According to ML-r2SCAN+rVV10, Be2SbTe3 [Immm] has an abs. cross section per particle volume (small sphere in water, 700–1350 nm) of 4.83 μm²/μm³. At the ML-DFT (r2SCAN) level, Au8ZnIn2 [C2/m] shows an abs. cross section per particle volume (small sphere in water, 700–1350 nm) of 2.39 μm²/μm³. At the ML-DFT (r2SCAN) level, Ge7In6LaRu2Sr [P2/m] shows an abs. cross section per particle volume (small sphere in water, 700–1350 nm) of 3.56 μm²/μm³. At the ML-DFT (r2SCAN) level, PdY2Zn2 [Immm] shows an abs. cross section per particle volume (small sphere in water, 700–1350 nm) of 4.81 μm²/μm³. At the ML-DFT (r2SCAN) level, CoSc2SrY [P4/mmm] shows an abs. cross section per particle volume (small sphere in water, 700–1350 nm) of 6.34 μm²/μm³. According to ML-DFT (r2SCAN), Mg2CuZn2 [Cmc21] has an abs. cross section per particle volume (small sphere in water, 700–1350 nm) of 2.22 μm²/μm³. According to ML-r2SCAN+rVV10, In2Sc3Te6 [C2/m] has an abs. cross section per particle volume (small sphere in water, 700–1350 nm) of 2.84 μm²/μm³. At the ML-DFT (r2SCAN) level, Ca29MgSr4Y6 [P-3m1] shows an abs. cross section per particle volume (small sphere in water, 700–1350 nm) of 6.44 μm²/μm³. At the ML-DFT (r2SCAN) level, NbCuRhSn [I-4m2] shows an abs. cross section per particle volume (small sphere in water, 700–1350 nm) of 3.61 μm²/μm³. At the ML-DFT (r2SCAN) level, Ag2Ba3Pt [Cmmm] shows an abs. cross section per particle volume (small sphere in water, 700–1350 nm) of 14.6 μm²/μm³. According to ML-DFT (r2SCAN), AuHf2Zn2 [P4/mbm] has an abs. cross section per particle volume (small sphere in water, 700–1350 nm) of 5.43 μm²/μm³. According to ML-DFT (r2SCAN), Sn3PdAg [Cmcm] has an abs. cross section per particle volume (small sphere in water, 700–1350 nm) of 2.94 μm²/μm³.